Surrogate-model predictions

- monoclinic HfO2, nearest-neighbor pair of a Lu atom occupying a Hf site and C on the Hf site: ML-predicted HSE06 binding energy (positive if they attract) (C_Hf(-2) + Lu_Hf(-1) → C_Hf–Lu_Hf(-3)) -0.04 eV